Surrogate-model predictions

Calculations on the La4Ti3O12(0001) (R-3)/Ba3As2O8(0001) (R-3m) interface with estimated r²SCAN+rVV10 yield an interfacial work of separation of 1.4 J/m2. Calculations on In2O3(0001) (corundum structure) covered by Ni(111) with estimated r²SCAN+rVV10 (remark: this method failed a lab check: a work of adhesion's change between two substrates) yield an interfacial work of separation of 1.6 J/m2. Calculations on the Ru(10-10) (P63/mmc)/MgAg(100) (Pm-3m) interface with estimated r²SCAN+rVV10 yield an interfacial work of separation of 3.1 J/m2. Calculations on the CoSn(20-21) (P6/mmm)/Hf5Te4(110) (I4/m) interface with estimated r²SCAN+rVV10 yield an interfacial work of separation of 1.3 J/m2. With estimated r²SCAN+rVV10, we obtain for the SrCaSn(100) (Pnma)/RbAlF4(100) (P4/mbm) interface an interfacial work of separation of 0.5 J/m2. Calculations on the Mg(10-11) (P63/mmc)/Ni3P(100) (I-4) interface with estimated r²SCAN+rVV10 yield an interfacial work of separation of 2.7 J/m2. With estimated r²SCAN+rVV10, we obtain for the Ta2O5(111) (C2/c)/CaGe2O5(010) (P-1) interface an interfacial work of separation of 1.4 J/m2. Calculations on the Ni2In3(10-10) (P-3m1)/MnPS3(001) (C2/m) interface with estimated r²SCAN+rVV10 (remark: this method failed a lab check: work of separation) yield an interfacial work of separation of 0.6 J/m2. With estimated r²SCAN+rVV10, we obtain for the PrHg(111) (Pm-3m)/TiIr3(111) (Pm-3m) interface an interfacial work of separation of 3.3 J/m2. With estimated r²SCAN+rVV10, we obtain for the Ni3Si(111) (Pm-3m)/BaAgSb(0001) (P63/mmc) interface (remark: this method failed a lab check: work of separation) an interfacial work of separation of 0.9 J/m2. Calculations on Pm-3n Mo3Ga(110) on Pnma Sr3SiO(010) with estimated r²SCAN+rVV10 (remark: this method failed a lab check: work of separation) yield an interfacial work of separation of 1.9 J/m2. Calculations on Im-3m Nb(110) on P212121 Ag2SiO3(010) with estimated r²SCAN+rVV10 (remark: this method failed a lab check: work of separation) yield an interfacial work of separation of 3.4 J/m2. With estimated r²SCAN+rVV10, we obtain for the Ho(0001) (P63/mmc)/YCu5(10-10) (P6/mmm) interface an interfacial work of separation of 3.2 J/m2. Calculations on P4/nmm ZrS(001) on Fm-3m SrSe(100) with estimated r²SCAN+rVV10 (remark: this method failed a lab check: work of separation) yield an interfacial work of separation of 0.4 J/m2. Calculations on the ZrIr3(100) (Pm-3m)/Mo(110) (Im-3m) interface with estimated r²SCAN+rVV10 yield an interfacial work of separation of 5.9 J/m2. Calculations on the Ba2SnO4(001) (I4/mmm)/Ba2MgWO6(100) (Fm-3m) interface with estimated r²SCAN+rVV10 yield an interfacial work of separation of 2.5 J/m2. With estimated r²SCAN+rVV10, we obtain for the AcH2(110) (Fm-3m)/CsBr(110) (Pm-3m) interface (remark: this method failed a lab check: work of separation) an interfacial work of separation of 0.7 J/m2. With estimated r²SCAN+rVV10, we obtain for the Ca(100) (Fm-3m)/NbRu(111) (P4/mmm) interface an interfacial work of separation of 2.9 J/m2. Calculations on the ZrMo2(110) (Fd-3m)/AcH2(110) (Fm-3m) interface with estimated r²SCAN+rVV10 yield an interfacial work of separation of 2.3 J/m2. Calculations on P63/mmc Hf2S(0001) on P63/mmc Ru(0001) with estimated r²SCAN+rVV10 yield an interfacial work of separation of 5.2 J/m2. With estimated r²SCAN+rVV10, we obtain for the ZrMo2(111) (Fd-3m)/FeSn(0001) (P6/mmm) interface an interfacial work of separation of 4.6 J/m2. Calculations on the K(110) (Im-3m)/GaF3(01-12) (R-3c) interface with estimated r²SCAN+rVV10 (remark: this method failed a lab check: work of separation) yield an interfacial work of separation of 1.5 J/m2. Calculations on Ta(110) on La2SiO5(100) (X1 oxyorthosilicate structure) with estimated r²SCAN+rVV10 (remark: this method failed a lab check: a work of adhesion's change between two substrates) yield an interfacial work of separation of 1.5 J/m2. With estimated r²SCAN+rVV10, we obtain for the PdTe2(0001) (P-3m1)/SrF2(110) (Fm-3m) interface (remark: this method failed a lab check: work of separation) an interfacial work of separation of 0.2 J/m2.